* non-crystalline germanium-selenium-sulfur (36 at.% Ge, 27 at.% Se and 37 at.% S): ML-r2SCAN+D3 (remark: a learned potential made the glass) ΔE_f -0.2 eV atom⁻¹
* amorphous As23Sb17Se60: ML-r2SCAN+D3 (remark: a learned potential made the glass) ΔE_f -0.1 eV atom⁻¹
* non-crystalline germanium-silicon-selenium (19 at.% Ge, 17 at.% Si and 64 at.% Se): ML-r2SCAN+D3 (remark: a learned potential made the glass) ΔE_f -0.3 eV atom⁻¹
* non-crystalline germanium-silicon-tellurium-sulfur (26 at.% Ge, 8 at.% Si, 46 at.% Te and 20 at.% S): ML-r2SCAN+D3 (remark: a learned potential made the glass) ΔE_f -0.1 eV atom⁻¹
* non-crystalline Si-La-Al-O (cation ratio Si:La:Al = 53:35:12): ML-r²SCAN (remark: a learned potential made the glass) ΔE_f -3.3 eV atom⁻¹
* non-crystalline gallium-antimony (57 at.% Ga and 43 at.% Sb): ML-r2SCAN+D3 (remark: a learned potential made the glass) ΔE_f -0.2 eV atom⁻¹
* amorphous Ge61Al39 oxide: ML-r²SCAN (remark: a learned potential made the glass) ΔE_f -2.5 eV atom⁻¹
* amorphous Mg63As37 oxynitride with 13% N: ML-r²SCAN (remark: a learned potential made the glass) ΔE_f -2.3 eV atom⁻¹
* non-crystalline gallium-antimony-tellurium-selenium (15 at.% Ga, 16 at.% Sb, 47 at.% Te and 22 at.% Se): ML-r2SCAN+D3 (remark: a learned potential made the glass) ΔE_f -0.2 eV atom⁻¹
* amorphous Sc58Si30Al12 oxide: ML-r²SCAN (remark: a learned potential made the glass) ΔE_f -3.4 eV atom⁻¹
* non-crystalline arsenic-tellurium (28 at.% As and 72 at.% Te): ML-r2SCAN+D3 (remark: a learned potential made the glass) ΔE_f 0.1 eV atom⁻¹
* non-crystalline germanium-arsenic (88 at.% Ge and 12 at.% As): ML-r2SCAN+D3 (remark: a learned potential made the glass) ΔE_f -0.1 eV atom⁻¹
* amorphous Si53Al38Ta9 oxide: ML-r²SCAN (remark: a learned potential made the glass) ΔE_f -3.0 eV atom⁻¹
* amorphous As63Al23La14 oxide: ML-r²SCAN (remark: a learned potential made the glass) ΔE_f -2.4 eV atom⁻¹
* non-crystalline Si-Sr-O (cation ratio Si:Sr = 57:43): ML-r²SCAN (remark: a learned potential made the glass) ΔE_f -3.1 eV atom⁻¹
* non-crystalline germanium-antimony-tellurium (46 at.% Ge, 3 at.% Sb and 51 at.% Te): ML-r2SCAN+D3 (remark: a learned potential made the glass) ΔE_f 0.1 eV atom⁻¹
* non-crystalline gallium-germanium-tellurium-selenium (14 at.% Ga, 38 at.% Ge, 11 at.% Te and 37 at.% Se): ML-r2SCAN+D3 (remark: a learned potential made the glass) ΔE_f -0.2 eV atom⁻¹
* non-crystalline germanium-tellurium-selenium (33 at.% Ge, 44 at.% Te and 23 at.% Se): ML-r2SCAN+D3 (remark: a learned potential made the glass) ΔE_f 0.0 eV atom⁻¹
* non-crystalline silicon-selenium-sulfur (31 at.% Si, 25 at.% Se and 44 at.% S): ML-r2SCAN+D3 (remark: a learned potential made the glass) ΔE_f -0.5 eV atom⁻¹
* non-crystalline La20.3Si16.2Y1.1O58N4.4: ML-r²SCAN (remark: a learned potential made the glass) ΔE_f -3.3 eV atom⁻¹
* non-crystalline Sc/Si-doped Al2O3 (17 cation % Sc and 3 cation % Si): ML-r²SCAN (remark: a learned potential made the glass) ΔE_f -3.2 eV atom⁻¹
* non-crystalline silicon-arsenic (23 at.% Si and 77 at.% As): ML-r2SCAN+D3 (remark: a learned potential made the glass) ΔE_f -0.1 eV atom⁻¹
* non-crystalline gallium-arsenic-tellurium-selenium (11 at.% Ga, 5 at.% As, 20 at.% Te and 64 at.% Se): ML-r2SCAN+D3 (remark: a learned potential made the glass) ΔE_f -0.1 eV atom⁻¹
* non-crystalline gallium-arsenic-selenium-sulfur (11 at.% Ga, 44 at.% As, 33 at.% Se and 12 at.% S): ML-r2SCAN+D3 (remark: a learned potential made the glass) ΔE_f -0.1 eV atom⁻¹